{"compound": "Bi3(TeO6)(BO3)", "space_group": "P1", "method": "ML-r²SCAN", "largest thickness coupling k2 [%]": 9.78}
{"compound": "trigonal BaPtSeO₆", "space_group": "P312", "method": "ML-r²SCAN", "largest thickness coupling k2 [%]": 0.33}
{"compound": "SrCdZnN2", "space_group": "Cm", "method": "ML-r²SCAN", "largest thickness coupling k2 [%]": 2.19}
{"compound": "monoclinic H₃Ir₈O₈F₉", "space_group": "Cc", "method": "ML-r2SCAN+U and HSE06", "largest thickness coupling k2 [%]": 1.24}
{"compound": "tetragonal NiTeO₄", "space_group": "P4̄2₁m", "method": "ML-r2SCAN+U and HSE06", "largest thickness coupling k2 [%]": 0.15}
{"compound": "Ba4Ta3V3Zn3O22", "space_group": "Pmn21", "method": "ML-r²SCAN", "largest thickness coupling k2 [%]": 0.85}
{"compound": "tetragonal Cs₂VCl₅F", "space_group": "I4mm", "method": "ML-r2SCAN+U and HSE06", "largest thickness coupling k2 [%]": 1.42}
{"compound": "tetragonal BeZnSe₂", "space_group": "I4̄2d", "method": "ML-r2SCAN+rVV10 and r2SCAN", "largest thickness coupling k2 [%]": 0.08}
{"compound": "monoclinic Ga₈BP₃N₁₄", "space_group": "Cm", "method": "ML-r²SCAN", "largest thickness coupling k2 [%]": 0.98}
{"compound": "orthorhombic CaAu₂(SO₄)₄", "space_group": "Fdd2", "method": "ML-r²SCAN", "largest thickness coupling k2 [%]": 0.23}
{"compound": "cubic LiGaSiGeC", "space_group": "F4̄3m", "method": "ML-r²SCAN", "largest thickness coupling k2 [%]": 0.56}
{"compound": "orthorhombic Sr₂HfZrMo₂O₁₂", "space_group": "Cmc2₁", "method": "ML-r²SCAN", "largest thickness coupling k2 [%]": 0.29}
{"compound": "tetragonal Li₂MgSnS₄", "space_group": "I4̄2m", "method": "ML-r2SCAN+rVV10 and r2SCAN", "largest thickness coupling k2 [%]": 1.97}
{"compound": "orthorhombic AsVO₅", "space_group": "P2₁2₁2₁", "method": "ML-r²SCAN", "largest thickness coupling k2 [%]": 0.15}
{"compound": "rhombohedral BiLuS₃", "space_group": "R3c", "method": "ML-r²SCAN", "largest thickness coupling k2 [%]": 10.64}
{"compound": "orthorhombic GeS", "space_group": "Pmn2₁", "method": "ML-r2SCAN+rVV10 and r2SCAN", "largest thickness coupling k2 [%]": 5.97}
{"compound": "orthorhombic CdZn₃Sb₂Te₃", "space_group": "P222₁", "method": "ML-r2SCAN+rVV10 and r2SCAN", "largest thickness coupling k2 [%]": 0.02}
{"compound": "LiAlSn", "space_group": "F-43m", "method": "ML-r²SCAN", "largest thickness coupling k2 [%]": 1.12}
{"compound": "monoclinic Sb₂O₂ClF", "space_group": "Pc", "method": "ML-r2SCAN+rVV10 and r2SCAN", "largest thickness coupling k2 [%]": 11.59}
{"compound": "Ti12Mn3FeO28", "space_group": "C2221", "method": "ML-r2SCAN+U and HSE06", "largest thickness coupling k2 [%]": 0.07}
{"compound": "Ba3Ca3Bi2N4", "space_group": "Imm2", "method": "ML-r²SCAN", "largest thickness coupling k2 [%]": 1.36}
{"compound": "rhombohedral Sb₂CuFeO₆", "space_group": "R3", "method": "ML-r2SCAN+U and HSE06", "largest thickness coupling k2 [%]": 9.21}
{"compound": "In3BO6", "space_group": "Cmc21", "method": "ML-r²SCAN", "largest thickness coupling k2 [%]": 2.93}
{"compound": "rhombohedral LuSF", "space_group": "R3m", "method": "ML-r2SCAN+rVV10 and r2SCAN", "largest thickness coupling k2 [%]": 2.24}
{"compound": "monoclinic Ba₂Si₅N₈", "space_group": "P2", "method": "ML-r²SCAN", "largest thickness coupling k2 [%]": 0.07}
{"compound": "orthorhombic SrP₂", "space_group": "Pna2₁", "method": "ML-r²SCAN", "largest thickness coupling k2 [%]": 0.30}
{"compound": "triclinic ZnCoP₂O₇", "space_group": "P1", "method": "ML-r2SCAN+U and HSE06", "largest thickness coupling k2 [%]": 1.42}
{"compound": "CuTiS2", "space_group": "I-42d", "method": "ML-r2SCAN+rVV10 and r2SCAN", "largest thickness coupling k2 [%]": 0.00}
{"compound": "orthorhombic BaCaTi₂O₆", "space_group": "Pmc2₁", "method": "ML-r²SCAN", "largest thickness coupling k2 [%]": 38.40}
{"compound": "LaSN3", "space_group": "R3c", "method": "ML-r²SCAN", "largest thickness coupling k2 [%]": 7.38}
{"compound": "Y3AgSiS7", "space_group": "P63", "method": "ML-r²SCAN", "largest thickness coupling k2 [%]": 11.24}
{"compound": "Cs3MgAl3Te9O", "space_group": "Cm", "method": "ML-r2SCAN+rVV10 and r2SCAN", "largest thickness coupling k2 [%]": 2.81}